Machine-learning estimates, not calculations

Q: What does surrogate DFT-r2SCAN give for diffusion of interstitial P in α-quartz GeO2 (triply positive)?
A: The migration barrier is 1.61 eV.

Q: What does ML-predicted DFT-HSE06 give for diffusion of interstitial As in ordered ferroelectric HfZrO4 (singly positive)?
A: The migration barrier is 1.28 eV.

Task: estimate the ML-DFT-r2SCAN result for vacancy-mediated Se diffusion on the Ni sublattice in fluorite-type NiSi2.
Answer: migration barrier 3.16 eV

Task: estimate the ML-predicted DFT-r2SCAN result for vacancy-mediated Cr diffusion on the Zr sublattice in rock-salt ZrN.
Answer: migration barrier 3.73 eV

Task: estimate the surrogate DFT-r2SCAN result for diffusion of interstitial Cr in monoclinic ZrO2 (doubly positive).
Answer: migration barrier 2.57 eV

Q: What does estimated DFT-HSE06 give for diffusion of interstitial Ca in 3C-SiC (doubly positive)?
A: The migration barrier is 2.29 eV.

Q: What does surrogate DFT-r2SCAN give for Sn migration by the vacancy mechanism in CoSi2 in Fm-3m (fluorite-type, on Si's site, paired with a vacancy of Si)?
A: The migration barrier is 2.13 eV.

Task: estimate the surrogate DFT-r2SCAN result for Si migration by the vacancy mechanism in HfO2 in Pca21 (polar orthorhombic, on O's site, paired with a vacancy of O, charge +2).
Answer: migration barrier 1.87 eV

Q: What does surrogate DFT-r2SCAN give for diffusion of interstitial Nb in zircon-type ZrSiO4 (doubly positive)?
A: The migration barrier is 0.58 eV.

Task: estimate the estimated DFT-r2SCAN result for Br migration by the interstitial mechanism in CaF2 in Fm-3m (fluorite-type, charge -1).
Answer: migration barrier 0.76 eV

Task: estimate the ML-predicted DFT-r2SCAN result for vacancy-mediated In diffusion on the Pt sublattice in Pt.
Answer: migration barrier 1.62 eV

Task: estimate the surrogate DFT-r2SCAN result for diffusion of interstitial Ga in corundum Al2O3 (singly negative).
Answer: migration barrier 1.72 eV

Q: What does ML-predicted DFT-r2SCAN give for Mn migration by the interstitial mechanism in ZnTe in F-43m (zinc-blende, charge +1)?
A: The migration barrier is 0.32 eV.

Task: estimate the surrogate DFT-r2SCAN result for diffusion of interstitial Si in rhombohedral LaAlO3 (net charge 0).
Answer: migration barrier 1.32 eV

Q: What does estimated DFT-r2SCAN give for diffusion of interstitial Si in ordered crystalline InGaZnO4 (net charge 0)?
A: The migration barrier is 0.84 eV.

Task: estimate the ML-DFT-HSE06 result for diffusion of interstitial Sn in garnet Y3Al5O12 (net charge +4).
Answer: migration barrier 1.68 eV

Q: What does ML-predicted DFT-r2SCAN give for Si migration by the vacancy mechanism in Ge in Fd-3m (diamond-cubic, on Ge's site, paired with a vacancy of Ge, charge 0)?
A: The migration barrier is 1.01 eV.

Q: What does ML-predicted DFT-HSE06 give for diffusion of interstitial W in InP (net charge +6)?
A: The migration barrier is 2.76 eV.

Q: What does ML-predicted DFT-HSE06 give for vacancy-mediated Ge diffusion on the Sn sublattice in rutile SnO2 (net charge -4)?
A: The migration barrier is 2.3 eV.

Q: What does surrogate DFT-r2SCAN give for vacancy-mediated Sr diffusion on the Zn sublattice in ZnO (doubly negative)?
A: The migration barrier is 1.47 eV.

Q: What does ML-estimated DFT-r2SCAN give for Cl migration by the vacancy mechanism in AlN in P63mc (wurtzite, on N's site, paired with a vacancy of N, charge +3)?
A: The migration barrier is 4.56 eV.

Q: What does ML-predicted DFT-r2SCAN give for diffusion of interstitial Pd in zinc-blende ZnS (net charge 0)?
A: The migration barrier is 0.57 eV.

Task: estimate the estimated DFT-r2SCAN result for diffusion of interstitial Re in GaSb (singly negative).
Answer: migration barrier 0.87 eV

Task: estimate the surrogate DFT-HSE06 result for Ba migration by the vacancy mechanism in BAs in F-43m (zinc-blende, on B's site, paired with a vacancy of B, charge 0).
Answer: migration barrier 4.08 eV

Task: estimate the ML-estimated DFT-r2SCAN result for vacancy-mediated Sc diffusion on the Be sublattice in wurtzite BeO (singly negative).
Answer: migration barrier 2.28 eV

Q: What does ML-estimated DFT-r2SCAN give for vacancy-mediated Sn diffusion on the Si sublattice in orthorhombic NiSi?
A: The migration barrier is 1.88 eV.

Task: estimate the surrogate DFT-r2SCAN result for diffusion of interstitial Cr in orthorhombic YF3 (triply positive).
Answer: migration barrier 1.91 eV

Task: estimate the estimated DFT-HSE06 result for Lu migration by the interstitial mechanism in AlAs in F-43m (zinc-blende, charge +3).
Answer: migration barrier 1.73 eV

Task: estimate the ML-predicted DFT-r2SCAN result for diffusion of interstitial Ta in GaN (net charge 0).
Answer: migration barrier 1.4 eV

Q: What does ML-predicted DFT-HSE06 give for Cl migration by the interstitial mechanism in TiO2 in P42/mnm (rutile, charge +3)?
A: The migration barrier is 1.22 eV.

Q: What does estimated DFT-r2SCAN give for Hf migration by the interstitial mechanism in WS2 in P63/mmc (bulk 2H, charge +2)?
A: The migration barrier is 1.6 eV.